Estimated by a model fitted to DFT

When Fm-3m ZrC(100) on Cmcm InI(111) is calculated with ML-predicted r²SCAN+rVV10 (remark: this method failed a lab check: work of separation), the interfacial work of separation is 0.7 J/m2.

We ran ML-predicted r²SCAN+rVV10 on a PdCoO2(01-12) (R-3m)/RuO2(100) (P42/mnm) stack and found that its interfacial work of separation is 1.69 J/m2.

We ran ML-predicted r²SCAN+rVV10 on P-31m Ta2N(0001) on P63/mmc Pt2B(10-10) and found that its interfacial work of separation is 5.59 J/m2.

When a Hf(10-10) (P63/mmc)/NbAs(001) (I41md) stack is calculated with ML-predicted r²SCAN+rVV10, the interfacial work of separation is 4.4 J/m2.

When Fd-3m ScNi2(100) on P3121 GaAsO4(01-12) is calculated with ML-predicted r²SCAN+rVV10 (remark: this method failed a lab check: work of separation), the interfacial work of separation is 2.82 J/m2.

We ran ML-predicted r²SCAN+rVV10 on a WC(10-10) (P-6m2)/CuScO2(11-20) (P63/mmc) stack (remark: this method failed a lab check: work of separation) and found that its interfacial work of separation is 1.37 J/m2.

We ran ML-predicted r²SCAN+rVV10 on a Ba2BiSbO6(11-20) (R-3)/AlInAs2(112) (P-4m2) [zincblende (110)] stack and found that its interfacial work of separation is 1.13 J/m2.

When a MnF2(110) (P42/mnm)/Nd2O3(0001) (P-3m1) stack is calculated with ML-predicted r²SCAN+rVV10, the interfacial work of separation is 1.17 J/m2.